ML-r2SCAN with HSE06 band edges predicts that an AuPb₂ contact on ZnO(0001̄) (remark: this method failed a lab check) has an n-type SBH of 0.72 eV.

ML-r2SCAN predicts that the CdI₂N₄Si₂W (010) surface [Pc, no. 7] has a surface energy γ of 0.15 J/m2.

ML-r2SCAN+rVV10 predicts that a (102)-oriented surface of copper beryllium indium telluride CuBe₂InTe₄ [I4̄2m, no. 121] has a surface energy γ of 0.51 J/m2.

ML-r2SCAN and r2SCAN+rVV10 predicts that the zinc beryllium chromium sulfide ZnBeCr₄S₈ [F4̄3m, no. 216] has an ε∞ of 8.1.

ML-r2SCAN+rVV10 gives the Ba₆NSSn₂ (100) surface [Fm3̄m, no. 225] a surface energy γ of 0.51 J/m2.

ML-HSE06 predicts that barium nickel fluoride (BaNiF₄) [I4/mcm, no. 140] has a predicted E_gap of 5.53 eV.

ML-r2SCAN+rVV10 predicts that non-crystalline P₂₃Se₇₇ (remark: a learned potential made the glass) has a material density of 3.87 g/cm³.

ML-r2SCAN with HSE06 band edges predicts that a Sb contact on c-BN(110) (remark: this method failed a lab check) has an n-type SBH of 2.37 eV.

ML-r2SCAN gives Sc7RhS5 [Cmcm] an unscreened plasma frequency of 2.50 eV.

ML-r2SCAN predicts that the ScPd–a-ZrO₂ interface (remark: a learned potential made the glass) has a work of separation W_sep without relaxation of 3.47 J/m2.

ML-r2SCAN predicts that the barium sodium niobium oxide BaNaNbO₆ [P3̄1c, no. 163] has an effective mass of holes of 5.0 m_e.

ML-r2SCAN+rVV10 predicts that the monoclinic MgWO₄(110)/orthorhombic PdF₄(100) interface (remark: this method failed a lab check) has a work of interfacial separation of 0.97 J/m2.

ML-r2SCAN gives crystalline CdY on amorphous Al2O3 with 7 O/nm² between them (remark: a learned potential made the glass; this method failed a lab check) an effective work function of 3.46 eV.

ML-r2SCAN+rVV10 with HSE06 band edges predicts that single-layer SnSe contacted by Zn(0001) (remark: this method failed a lab check) has an n-type SBH of 0.70 eV.

ML-r2SCAN with HSE06 band edges predicts that ScSn2 on Si(111), with segregated Sc (remark: this method failed a lab check) has an n-type SBH of 0.22 eV.

ML-r2SCAN+rVV10 predicts that single-layer GaS contacted by Re(101̄0) has an ideal work of separation (unrelaxed) of 1.67 J/m2.